Provenance: each value below was estimated by a machine-learned model emulating the named method, and none was calculated or measured. Some random noise has been added.

The ML-estimated HSE06 value of the binding energy (cost of moving the two defects far apart, all species neutral) for the W_In substitutional defect paired with N on the As sublattice at nearest-neighbour distance in InGaAs2 (P-4m2) is about 0.52 eV.
Our ML-estimated HSE06 estimate of the sequential binding energy (energy with which the preformed neutral cluster holds one further neutral interstitial) for a complex of one vacancy and two Mg on adjoining lattice sites in germanium after capturing the Ag interstitial is 2.7 eV.
System: vanadium on the Si sublattice and Au occupying one Ge site in adjacent positions in the SiGe, ordered as zinc blende (the real alloy is random) lattice (remark: all defects neutral); functional: ML-estimated HSE06; defect-defect binding energy: 0.9 eV.
At the ML-estimated r2SCAN+rVV10 level, the relaxed film-substrate work of separation for the CoAl(110)/rock salt-type MgO(001) boundary decorated with 5.7 atoms of C per square nanometre (remark: this method failed a lab check: a work of adhesion's change between two substrates) is 0.6 J/m².
The value we adopt for the ML-estimated r2SCAN+rVV10 relaxed separation work of In(101) deposited over Cr at 2.7 atoms per nm² on Nb-ended NbB2(0001) (aluminium diboride structure) (remark: this method has passed no lab check, and failed one on pairs that react) is about 3.4 J/m2.
For the binding energy (cost of moving the two defects far apart, all species neutral) of one Zn atom in an interstitial position paired with one Zr atom in place of a host Ge atom at nearest-neighbour distance in Ge (Fd-3m), ML-estimated HSE06 yields 2.82 eV.
